Machine-learning estimates, not calculations

Ta2Se(001) on Al(110) | ML-r²SCAN+rVV10 | W_sep: 0.53 J m-2
FePt(100) on CuAu3(110) | ML-r²SCAN+rVV10 | W_sep: 3.38 J m-2
IrF3(10-14) on AlAsO4(01-12) | ML-r²SCAN+rVV10 | W_sep: 1.95 J m-2
Co2Al9(101) on ZrB2(0001) | ML-r²SCAN+rVV10 | W_sep: 4.18 J m-2